- R-3m B(11-20) on R-3m RbHoO2(10-11): ML-r²SCAN+rVV10 with HSE06 band edges (remark: 4f levels left out) valence offset (film less substrate) 3.78 eV
- HgCd2Se2S [Cmc2_1, no. 36], F at the S position: ML-HSE06 (remark: further charges may be stable) transition level above valence band (+1/0) 1.21 eV
- Tb2ZrSe5 [Pnma, no. 62], neutral Se monovacancy, Se-rich: ML-HSE06 defect formation energy 3.28 eV
- La3Ta2As2N4 [I4/mmm, no. 139]: ML-r2SCAN predicted band gap 0.00 eV
- Sr2ScO4 [I4/mmm, no. 139], neutral Sr monovacancy, Sr-rich: ML-r2SCAN defect formation energy 7.87 eV
- MgGeAsP [Cc, no. 9], at 300 K: ML-r²SCAN+rVV10 isotopically pure lattice thermal conductivity 15.7 W/(m K)
- NiW4S8 [R3m, no. 160], (10-11) face: ML-r²SCAN+rVV10 ionization potential 5.04 eV
- TiSi2(010) [Cmcm] on cubic Y2Ti2O7(110): ML-r²SCAN+rVV10 with HSE06 band edges (remark: this method failed a lab check) electron barrier 0.54 eV
- La4Ga4Ni4IrRh [P4/mmm, no. 123]: ML-r²SCAN, quasi-harmonic to first order mean linear thermal expansion at 300 K by r2SCAN 12.5 10⁻⁶/K
- junction between β-Al0.5In0.25Ga1.25O3 and β-Al1.25In0.5Ga0.25O3 grown on β-Al0.25Ga1.75O3(−201): an ML model of a dielectric-dependent hybrid + spin-orbit coupling (remark: this method failed a lab check) hole barrier from the first layer into the second 0.04 eV
- ScAsO4 (scandium arsenate) [I4_1/amd, no. 141], (116) face: ML-r2SCAN ionization potential 7.88 eV
- Ti2Zn2PdRh [Immm, no. 71]: ML-r2SCAN bulk modulus 158 GPa